Estimated by a model fitted to DFT

surrogate r²SCAN+rVV10 run on R-3m Ba2PCl(10-14) on Pmn21 Te2SO7(010) finished: work of separation W_sep = 0.6 J/m2
surrogate r²SCAN+rVV10 run on Pd (001) on top of Al-terminated Ti₂AlN (0001) (remark: this method has passed no lab check, and failed one on pairs that react) finished: work of separation W_sep = 5.1 J/m2